# ML estimates for materials that may not exist

With ML-r²SCAN+rVV10, we obtain for Bi2Sb2TeSe5 (P21/m) a B<sub>0</sub> of 28.1 GPa.
Calculations on IrNd<sub>2</sub>Si<sub>2</sub> (C2/m) with ML-DFT (r2SCAN) yield a B<sub>0</sub> of 97 GPa.
With ML-DFT-PBEsol, we obtain for Re<sub>3</sub>Mg<sub>2</sub>Dy (P-3m1) a B<sub>0</sub> of 128 GPa.
With ML-DFT (r2SCAN), we obtain for PtMgLa<sub>4</sub> (F-43m) a B<sub>0</sub> of 42.5 GPa.